Machine-learning estimates for real and hypothetical materials:

According to ML-r²SCAN+rVV10, BaCaCuN [#63] (at T = 300 K) has a lattice thermal conductivity κ_l in the absence of isotopic disorder of 2.02 W/(m K).
According to ML-r2SCAN meta-GGA, CaSiF6 [#148] (at T = 300 K) has a lattice thermal conductivity κ_l in the absence of isotopic disorder of 2.04 W/(m K).
According to ML-r²SCAN+rVV10, ordered CaSe0.75S0.25 [#8] has a κ_L (avg., isotopically pure, 300 K, r2SCAN-BTE) of 4.9 W/(m K).
According to ML-r2SCAN meta-GGA, NiMg2O3 [#2] has a κ_L (avg., isotopically pure, 300 K, r2SCAN-BTE) of 21.3 W/(m K).
At the ML-r²SCAN+U level, Fe2TeRh2SeO12 [#102] (at T = 300 K) shows a lattice thermal conductivity κ_l in the absence of isotopic disorder of 17.3 W/(m K).
At the ML-r²SCAN+U level, K4CuV5O15Cl [#75] (at T = 300 K) shows a lattice thermal conductivity κ_l in the absence of isotopic disorder of 0.91 W/(m K).
At the ML-r2SCAN meta-GGA level, Cu2GeS3 [Cc] (temperature: 300) shows a κ_L (avg., isotopically pure, 300 K, r2SCAN-BTE) of 5.9 W/(m K).
At the ML-r2SCAN meta-GGA level, BaYMgTaO6 [#4] (temperature: 300) shows a κ_L (avg., isotopically pure, 300 K, r2SCAN-BTE) of 3.17 W/(m K).
According to ML-r²SCAN+rVV10, NaCeTeS [#160] (at T = 300 K) has a lattice thermal conductivity κ_l in the absence of isotopic disorder of 2.47 W/(m K).
At the ML-r²SCAN+rVV10 level, Sr3NbAs3O [#62] (at T = 300 K) shows a lattice thermal conductivity κ_l in the absence of isotopic disorder of 3.5 W/(m K).
According to ML-r2SCAN meta-GGA, Y24Al7OsO48 [#8] (at T = 300 K) has a lattice thermal conductivity κ_l in the absence of isotopic disorder of 4.0 W/(m K).
At the ML-r2SCAN meta-GGA level, Sr4TiSi3O15 [#7] (at T = 300 K) shows a lattice thermal conductivity κ_l in the absence of isotopic disorder of 1.10 W/(m K).
At the ML-r²SCAN+rVV10 level, ordered LiGe0.5Si0.5S2 [#31] shows a κ_L (avg., isotopically pure, 300 K, r2SCAN-BTE) of 4.3 W/(m K).
According to ML-r²SCAN+U, CaMnZnNiF8 [#15] (at T = 300 K) has a lattice thermal conductivity κ_l in the absence of isotopic disorder of 2.97 W/(m K).
According to ML-r2SCAN meta-GGA, Mg8B5N10At [#74] (at T = 300 K) has a lattice thermal conductivity κ_l in the absence of isotopic disorder of 8.3 W/(m K).
According to ML-r²SCAN+U, FeInF6 [#148] (at T = 300 K) has a lattice thermal conductivity κ_l in the absence of isotopic disorder of 5.4 W/(m K).
At the ML-r²SCAN+rVV10 level, ordered Mg0.75Cd0.25Al0.25Ga0.75VTe3 [#1] (temperature: 300) shows a κ_L (avg., isotopically pure, 300 K, r2SCAN-BTE) of 3.24 W/(m K).
According to ML-r2SCAN meta-GGA, Ac2Tb2Nb2SeO10 [#2] (temperature: 300) has a κ_L (avg., isotopically pure, 300 K, r2SCAN-BTE) of 2.57 W/(m K).
According to ML-r2SCAN meta-GGA, Rb3GeSe3 [#15] (at T = 300 K) has a lattice thermal conductivity κ_l in the absence of isotopic disorder of 0.40 W/(m K).
According to ML-r²SCAN+U, SrNi3FeO8 [#12] (at T = 300 K) has a lattice thermal conductivity κ_l in the absence of isotopic disorder of 14.5 W/(m K).
At the ML-r2SCAN meta-GGA level, Y2Lu6HfTe3O23 [#150] shows a κ_L (avg., isotopically pure, 300 K, r2SCAN-BTE) of 4.0 W/(m K).
At the ML-r²SCAN+rVV10 level, ordered AgGaSe1.5S0.5 [#5] shows a κ_L (avg., isotopically pure, 300 K, r2SCAN-BTE) of 0.57 W/(m K).
At the ML-r2SCAN meta-GGA level, Ra2AgIO6 [Fm-3m] shows a κ_L (avg., isotopically pure, 300 K, r2SCAN-BTE) of 1.73 W/(m K).
At the ML-r2SCAN meta-GGA level, HoAgS2 [#92] shows a κ_L (avg., isotopically pure, 300 K, r2SCAN-BTE) of 1.09 W/(m K).